Surrogate-model predictions

monoclinic Nb2Se3 (10-1) on top of tetragonal Nb3B2 (100)
functional: surrogate r²SCAN+rVV10
W_sep: 1.98 J m-2

rhombohedral RbLaS2 (10-14) on top of cubic boron nitride (110)
functional: surrogate r²SCAN+rVV10
W_sep: 0.39 J m-2

tetragonal tin (100) on top of hexagonal potassium phosphide (0001)
functional: surrogate r²SCAN+rVV10
remark: this method failed a lab check: work of separation
W_sep: 0.47 J m-2

hexagonal osmium (10-10) on top of rhombohedral Bi2Te2Se (0001)
functional: surrogate r²SCAN+rVV10
remark: this method failed a lab check: work of separation
W_sep: 1.4 J m-2

tetragonal cobalt(II) fluoride (100) on top of cubic cobalt aluminate (110)
functional: surrogate r²SCAN+rVV10
W_sep: 1.51 J m-2

In(101) on TaN-ended Ta2N(10−11) (ε-Fe2N structure)
functional: surrogate r²SCAN+rVV10
remark: this method has passed no lab check, and failed one on pairs that react
W_sep: 1.86 J m-2

tetragonal FeNi (101) on top of rhombohedral LiPb (11-20)
functional: surrogate r²SCAN+rVV10
W_sep: 2.01 J m-2

cubic iridium (111) on top of cubic cesium chloride (110)
functional: surrogate r²SCAN+rVV10
remark: this method failed a lab check: work of separation
W_sep: 0.66 J m-2

cubic gallium phosphide (111)B on top of orthorhombic silver copper sulfide (001)
functional: surrogate r²SCAN+rVV10
W_sep: 2.11 J m-2

rhombohedral bismuth (01-12) on top of cubic silver (110)
functional: surrogate r²SCAN+rVV10
W_sep: 1.31 J m-2

hexagonal Hf5Si3 (10-10) on top of orthorhombic SrSn (111)
functional: surrogate r²SCAN+rVV10
W_sep: 2.12 J m-2

I-42m V3S(101) on I4/mmm ZrH2(101)
functional: surrogate r²SCAN+rVV10
W_sep: 2.61 J m-2

cubic lanthanum tristannide (111) on top of orthorhombic platinum digermanide (010)
functional: surrogate r²SCAN+rVV10
W_sep: 1.68 J m-2

hexagonal hafnium diboride (10-11) on top of cubic ZrMo2 (110)
functional: surrogate r²SCAN+rVV10
W_sep: 4.53 J m-2

trigonal hafnium disulfide (0001) on top of orthorhombic SrCaGe (001)
functional: surrogate r²SCAN+rVV10
W_sep: 0.93 J m-2

Imma BaPbO3(121) on Pm-3m CsAu(110)
functional: surrogate r²SCAN+rVV10
W_sep: 0.76 J m-2

cubic Sc3InN (110) on top of rhombohedral RbLaSe2 (10-14)
functional: surrogate r²SCAN+rVV10
remark: this method failed a lab check: work of separation
W_sep: 1 J m-2

Cmcm ScGe(111) on Fm-3m CoSi2(111)
functional: surrogate r²SCAN+rVV10
W_sep: 2.4 J m-2

hexagonal aluminum nitride (0001)B on top of rhombohedral RbSmO2 (0001)
functional: surrogate r²SCAN+rVV10
W_sep: 0.82 J m-2

cubic praseodymium dihydride (110) on top of orthorhombic AlGaN2 (010) [wurtzite (10-10)]
functional: surrogate r²SCAN+rVV10
remark: this method failed a lab check: work of separation
W_sep: 1.66 J m-2

F-43m ErNiSb(110) on F-43m CdTe(110)
functional: surrogate r²SCAN+rVV10
W_sep: 1.45 J m-2

hexagonal niobium digermanide (10-10) on top of hexagonal rhodium monotelluride (10-10)
functional: surrogate r²SCAN+rVV10
W_sep: 2 J m-2

tetragonal hafnium dihydride (101) on top of hexagonal Hf3Al3C5 (0001)
functional: surrogate r²SCAN+rVV10
W_sep: 3.15 J m-2

cubic lanthanum monotelluride (100) on top of hexagonal ThIr5 (0001)
functional: surrogate r²SCAN+rVV10
W_sep: 3.19 J m-2